ML-DD-RSH-CAM gives vanadium replacing yttrium in Ba2Y2O5 [C2/m] (remark: further charges may be stable) a donor level (+1/0) above E_v of 3.16 eV.
ML-r2SCAN gives the (001) surface of MgSiP2 [I-42d] (from the bulk band edges) a valence band maximum below the vacuum level of 5.93 eV.
ML-r2SCAN gives Sb3Te2Ir3Se [R3m] (temperature: 300) an isotope-pure κ_ph at room temperature, averaged over directions (BTE, r2SCAN) of 13.4 W/(m K).
an ML model of the study of a defect (r²SCAN+rVV10, against HSE06's band edges, with one trapped carrier's self-interaction removed) gives In on Zn's site in CdZn4Se5 [P3m1] (remark: further charges may be stable) an E_form (mid-gap Fermi level, growth conditions favoring the defect) of -0.09 eV.
an ML model of a learned potential gives amorphous As17Ga12Ge16Te29S26 a density ρ of 4.47 g cm⁻³.
ML-r²SCAN+rVV10 gives the Ru(0001)/KBr(110) interface (remark: this method failed a lab check) an ideal work of separation (W_sep) of 0.58 J/m².
ML-r²SCAN and HSE06 gives ScBO3 [C2/c] an electronic part of the relative permittivity (ε_el) of 3.53.
ML-r2SCAN predicts that PrThMg42Mn3Zn3 [Pm] has a formation energy per atom of 0.01 eV atom⁻¹.
ML-r²SCAN with HSE06 band edges gives the Ti2AlC–Si(001) interface, with segregated Ga (remark: this method failed a lab check) a Schottky barrier Φ_n of 0.38 eV.
ML-r²SCAN+rVV10 with HSE06 band edges gives Si on Al's site in InAlTe3 [Cc] (remark: further charges may be stable) an acceptor ionization energy (0/-1) of 1.24 eV.
ML-r2SCAN gives Cu alloyed with S (T = 750 K) a Gibbs energy of GB segregation of -0.95 eV.
ML-HSE06 gives AgTe3I [Pmna] an estimated bandgap energy of 1.57 eV.